Surrogate-model predictions

the cubic Ni3Si (100)/cubic NbIr3 (100) interface was studied in ML-r2SCAN+rVV10, where its W_sep equals 5.52 J/m^2. M′-fergusonite-type YTaO4 (010) with a Hf (0001) overlayer was studied in ML-r2SCAN+rVV10 (remark: this method failed a lab check: a work of adhesion's change between two substrates), where its W_sep equals 1.75 J/m^2.